Crystal, Functional, Remark, Density [g/cm³]
a-Ta₂₉Ag₂₉Sb₁₃Se₂₉ (at.%), ML-r²SCAN+rVV10, a learned potential made the glass, 9.49